Approximate values from a learned model for materials that may not exist (not calculations):

Crystal & Functional & Remark & ΔE$_{form}$ [eV per atom] \\
\hline
amorphous B$_{0.52}$Si$_{0.39}$P$_{0.09}$O$_{1.78}$ & ML-r2SCAN+rVV10 & a learned potential made the glass & -2.68 \\
non-crystalline Ge–Te–Se–S (19 at.% Ge, 25 at.% Te, 39 at.% Se and 17 at.% S) & ML-r2SCAN+rVV10 & a learned potential made the glass & -0.09 \\
amorphous Zr55Mo20Al17Sr8 oxide & ML-r2SCAN+rVV10 & a learned potential made the glass & -3.25 \\
amorphous Zr$_{0.44}$Pb$_{0.41}$Al$_{0.15}$O$_{1.51}$ & ML-r2SCAN+rVV10 & a learned potential made the glass & -2.75 \\
amorphous silicon calcium aluminum oxynitride (Ca/(Si+Ca+Al) = 0.17, Al/(Si+Ca+Al) = 0.1, N/(N+O) = 0.37) & ML-r2SCAN+rVV10 & a learned potential made the glass & -2.32 \\
amorphous W$_{0.48}$B$_{0.4}$Hf$_{0.12}$ & ML-r2SCAN & a learned potential made the glass & -0.07 \\
amorphous Mo53Si24Mg23 oxynitride with 50% N & ML-r2SCAN+rVV10 & a learned potential made the glass & -1.75 \\
amorphous silicon strontium oxynitride (Sr/(Si+Sr) = 0.39, N/(N+O) = 0.36) & ML-r2SCAN+rVV10 & a learned potential made the glass & -2.45 \\
amorphous S$_{0.6}$Ge$_{0.21}$Se$_{0.19}$ & ML-r2SCAN+rVV10 & a learned potential made the glass & -0.13 \\
amorphous B37Si34Ti29 oxide & ML-r2SCAN+rVV10 & a learned potential made the glass & -2.88 \\
amorphous Ti$_{0.63}$Zr$_{0.2}$Hf$_{0.17}$O$_x$ & ML-r2SCAN+rVV10 & a learned potential made the glass & -3.46 \\
amorphous silicon magnesium oxynitride (Mg/(Si+Mg) = 0.23, N/(N+O) = 0.45) & ML-r2SCAN+rVV10 & a learned potential made the glass & -2.06 \\
amorphous Al$_{0.81}$Hf$_{0.1}$Sr$_{0.09}$O$_{1.5}$ & ML-r2SCAN+rVV10 & a learned potential made the glass & -3.30 \\
amorphous Si$_{0.67}$B$_{0.3}$P$_{0.03}$O$_{1.86}$ & ML-r2SCAN+rVV10 & a learned potential made the glass & -2.83 \\
amorphous Al$_{0.82}$Na$_{0.18}$O$_{1.32}$ & ML-r2SCAN+rVV10 & a learned potential made the glass & -3.10 \\
amorphous W$_{0.39}$Te$_{0.32}$S$_{0.29}$ & ML-r2SCAN+rVV10 & a learned potential made the glass & -0.20 \\
amorphous Zr$_{0.72}$Ir$_{0.14}$Ca$_{0.14}$ & ML-r2SCAN & a learned potential made the glass & -0.12 \\
amorphous Ge27Te38Ga35 & ML-r2SCAN+rVV10 & a learned potential made the glass & -0.13 \\
non-crystalline Hf₀.₃₇Ta₀.₃₅Ti₀.₁₉Zr₀.₀₉Ox & ML-r2SCAN+rVV10 & a learned potential made the glass & -3.38 \\
amorphous Ga61Hf39 & ML-r2SCAN & a learned potential made the glass & -0.29 \\
amorphous Ge$_{0.78}$Mg$_{0.22}$O$_{1.78}$ & ML-r2SCAN+rVV10 & a learned potential made the glass & -1.94 \\
amorphous Ni-Pt (25 at.% Pt, balance Ni) & ML-r2SCAN & a learned potential made the glass & 0.07 \\
amorphous Se$_{0.67}$Nb$_{0.33}$ & ML-r2SCAN+rVV10 & a learned potential made the glass & -0.71 \\
amorphous Te$_{0.62}$Sb$_{0.29}$Hf$_{0.09}$ & ML-r2SCAN+rVV10 & a learned potential made the glass & -0.14 \\
amorphous Fe$_{0.49}$B$_{0.32}$W$_{0.19}$ & ML-r2SCAN & a learned potential made the glass & 0.05 \\
amorphous Si$_{0.75}$H$_{0.18}$O$_{0.07}$ (mass density 2.207 g cm⁻³) & ML-r2SCAN+rVV10 & a learned potential made the glass & -0.08 \\
amorphous zirconium hafnium oxynitride (Hf/(Zr+Hf) = 0.27, N/(N+O) = 0.5) & ML-r2SCAN+rVV10 & a learned potential made the glass & -2.64 \\
amorphous Si$_{0.34}$Al$_{0.32}$Ta$_{0.27}$P$_{0.07}$O$_{2.01}$ & ML-r2SCAN+rVV10 & a learned potential made the glass & -2.98 \\
amorphous Se$_{0.49}$Ge$_{0.33}$Ta$_{0.18}$ & ML-r2SCAN+rVV10 & a learned potential made the glass & -0.36 \\
amorphous Co58B35Ta7 & ML-r2SCAN & a learned potential made the glass & -0.09 \\
amorphous Ni84Hf9Ca7 & ML-r2SCAN & a learned potential made the glass & -0.06 \\
amorphous P66B20Al14 & ML-r2SCAN & a learned potential made the glass & -0.24 \\